Machine-learning estimates for materials that may not exist (not calculations)

BaF₂(111)–Pb(111) interface by ML-r2SCAN+rVV10 (remark: this method failed a lab check) => interface separation energy 0.29 J m-2
PbF₂(111)–Al(001) interface by ML-r2SCAN+rVV10 (remark: this method failed a lab check) => interface separation energy 0.71 J m-2
NiGe(111)–Mo(110) interface by ML-r2SCAN+rVV10 (remark: this method failed a lab check) => interface separation energy 3.84 J m-2
Ag(111) on Ti-ended TiB2(0001) (aluminium diboride structure) by ML-r2SCAN+rVV10 (remark: this method failed a lab check) => interface separation energy 3.38 J m-2
Al-ended Ti₃AlC₂(0001)–Sb(0001) interface by ML-r2SCAN+rVV10 (remark: this method failed a lab check) => interface separation energy 0.84 J m-2
Zr-ended ZrB₂(0001)–Re(0001) interface by ML-r2SCAN+rVV10 (remark: this method failed a lab check) => interface separation energy 4.98 J m-2
NbSi₂(0001)–K(110) interface by ML-r2SCAN+rVV10 (remark: this method failed a lab check) => interface separation energy 0.88 J m-2
TiO2-ended SrTiO₃(001)–CuAu(101) interface by ML-r2SCAN+rVV10 (remark: this method failed a lab check) => interface separation energy 1.01 J m-2
Nb₂C(011̄1)–Ti(0001) interface by ML-r2SCAN+rVV10 (remark: this method failed a lab check) => interface separation energy 4.54 J m-2
KCl(110)–Ti(0001) interface by ML-r2SCAN+rVV10 (remark: this method failed a lab check) => interface separation energy 0.76 J m-2
SnO(001)–Sc(0001) interface by ML-r2SCAN+rVV10 (remark: this method failed a lab check) => interface separation energy 1.34 J m-2
Ga(010) on YB-ended YB2(11−21) (aluminium diboride structure) by ML-r2SCAN+rVV10 (remark: this method failed a lab check) => interface separation energy 2.32 J m-2
Ag(111) on Y2Si2O7(110) (thortveitite structure) by ML-r2SCAN+rVV10 (remark: this method failed a lab check) => interface separation energy 0.69 J m-2
NiGe(210)–Pt₃Sn(111) interface by ML-r2SCAN+rVV10 (remark: this method failed a lab check) => interface separation energy 2.63 J m-2
Pt-ended PtCoO₂(0001)–Cd(0001) interface by ML-r2SCAN+rVV10 (remark: this method failed a lab check) => interface separation energy 3.61 J m-2
LaScO₃(001)–CoAl(110) interface by ML-r2SCAN+rVV10 (remark: this method failed a lab check) => interface separation energy 1.58 J m-2
Tl(0001) on BaSO4(001) (baryte structure) by ML-r2SCAN+rVV10 (remark: this method failed a lab check) => interface separation energy 0.30 J m-2
V₂O₅(001)–Bi(0001) interface by ML-r2SCAN+rVV10 (remark: this method failed a lab check) => interface separation energy 0.49 J m-2
Ti₅Si₃(101̄0)–CuZn(110) interface by ML-r2SCAN+rVV10 (remark: this method failed a lab check) => interface separation energy 3.14 J m-2
PbO(001)–Pb(111) interface by ML-r2SCAN+rVV10 (remark: this method failed a lab check) => interface separation energy 0.33 J m-2
Ca-ended CaSnO₃(010)–AgMg(110) interface by ML-r2SCAN+rVV10 (remark: this method failed a lab check) => interface separation energy 0.95 J m-2
Li(110) on TiAl-ended Ti3AlN(111) (antiperovskite structure) by ML-r2SCAN+rVV10 (remark: this method failed a lab check) => interface separation energy 2.10 J m-2
LaOBr(001)–Sc(0001) interface by ML-r2SCAN+rVV10 (remark: this method failed a lab check) => interface separation energy 0.67 J m-2
Mg-ended MgB₂(0001)–Mo(110) interface by ML-r2SCAN+rVV10 (remark: this method failed a lab check) => interface separation energy 3.31 J m-2
α-cristobalite-structured SiO₂(001)–Ru(0001) interface by ML-r2SCAN+rVV10 (remark: this method failed a lab check) => interface separation energy 2.26 J m-2
ZrC(001)–Al(001) interface by ML-r2SCAN+rVV10 (remark: this method failed a lab check) => interface separation energy 2.16 J m-2
Sn-ended Ti₂SnC(0001)–Pd(001) interface by ML-r2SCAN+rVV10 (remark: this method failed a lab check) => interface separation energy 3.75 J m-2
LiTaO₃(101̄0)–Ni(001) interface by ML-r2SCAN+rVV10 (remark: this method failed a lab check) => interface separation energy 1.50 J m-2
YF₃(111)–Ti(0001) interface by ML-r2SCAN+rVV10 (remark: this method failed a lab check) => interface separation energy 1.37 J m-2
KTaO₃(110)–Cu(001) interface by ML-r2SCAN+rVV10 (remark: this method failed a lab check) => interface separation energy 0.92 J m-2
Na₂O(111)–Sc(0001) interface by ML-r2SCAN+rVV10 (remark: this method failed a lab check) => interface separation energy 0.80 J m-2
B-ended ScB₂(112̄1)–V(110) interface by ML-r2SCAN+rVV10 (remark: this method failed a lab check) => interface separation energy 5.61 J m-2